Properties predicted by machine learning for real and hypothetical materials (not simulated directly).

We ran ML-r2SCAN on Ba<sub>7</sub>Cr<sub>3</sub>O<sub>2</sub> [Cmmm] and found that its estimated electronic band gap is 0.00 eV.

When Cd<sub>15</sub>Sb<sub>5</sub>I<sub>10</sub>Br<sub>2</sub>Cl<sub>3</sub> [P-1] is calculated with ML-r2SCAN+rVV10, the conduction-band effective mass is 0.233 mₑ.